Properties predicted by machine learning for real and hypothetical materials (not calculations).

When the (10-1) face of Ge3SiTe5 [P2_1/c] is calculated with ML-r²SCAN+rVV10, the ionization energy is 4.7 eV.

We ran ML-r²SCAN on one rhodium and one aluminum atom with their lattice sites swapped in RhAl [Pnma] (charge: 0) and found that its antisite pair formation energy (nearby sites) is 2.9 eV.

When the Pb-terminated tetragonal perovskite-structured lead titanate (100)/molybdenum(110) interface is calculated with ML-r²SCAN+rVV10 with HSE06 band edges, the Schottky barrier Φ_n is 0.7 eV.

When the (221) face of Mo3Sn [Pm-3n] is calculated with ML-GGA-PBEsol, the work function Φ is 4.3 eV.

We ran ML-r²SCAN with HSE06 band edges on the calcium digermanide/3C-SiC(100) interface (remark: this method failed a lab check) and found that its Schottky barrier Φ_n is 0.4 eV.

When Mg3InAg2Au2 [Cmmm] is calculated with ML-r²SCAN, the E_f is -0.3 eV atom⁻¹.

When amorphous H29C20B30Ti21 at 2.296 g/cm³ is calculated with ML-r²SCAN+rVV10 (remark: a learned potential made the glass), the Young's modulus (Y) is 224 GPa.

When Li on Se's site in Ba4Li10Sn6Te6Se9 [R3] is calculated with ML-r²SCAN with HSE06 band edges (remark: further charges may be stable), the acceptor ionization energy (0/-1) is 1.3 eV.